| compound | symmetry | functional | result |
|---|---|---|---|
| InNp4O8 | R-3m | ML-r2SCAN+rVV10 | average volume per atom 16.6 Å3/atom |
| SrGaRuO5 | C2/c | ML-r2SCAN | strongest infrared line wavenumber 546 1/cm |
| Ba9Sr3ZrH18O23 | C2/c | ML-r2SCAN shifted to the HSE06 gap | zero-frequency electronic birefringence Δn(0) 0.0123 |
| Sn9Pd3O2 | C2 | ML-r2SCAN | ρ·λ 29.3 ×10⁻¹⁶ Ω m² |
| SrEr7MgVIn9O30 | C2 | ML-r2SCAN | vt 2.85 km/s |
| NbPt6Cu | P4/mmm | ML-r2SCAN | spin polarization of the current 1 % |
| Mg2TaReO6 | R3 | ML-r2SCAN+U and HSE06 | combined IR intensity of all vibrational modes 11473 km/mol |
| CsRbSr2Br6 | Pnma | ML-r2SCAN+rVV10 | valence-band separation Ev1 − Ev2 0.000 eV |